Surrogate-model predictions

## C2/m MnPS3(001) on P-4m2 InGaAs2(100) [zincblende (110)]
ML-r²SCAN+rVV10 results
interface separation energy: 0.27 J m-2

## Im-3m Ta(100) on Fm-3m LaBi(100)
ML-r²SCAN+rVV10 results
interface separation energy: 2.31 J m-2

## I4₁md TaAs(001)/P4/nmm TaMoN(001) interface
ML-r²SCAN+rVV10 results
interface separation energy: 3.01 J m-2

## Fm3̄m NaBr(100)/Pnma Sr₂Si(001) interface
ML-r²SCAN+rVV10 results
interface separation energy: 0.48 J m-2